Surrogate-model predictions

With ML-predicted HSE06, we obtain for the nearest-neighbour pair of one Ca atom in place of a host Hf atom and Ag at a site normally held by Hf in monoclinic HfO2 a pair binding energy (Ag_Hf(-1) + Ca_Hf(0) → Ag_Hf–Ca_Hf(-1)) of 1.07 eV.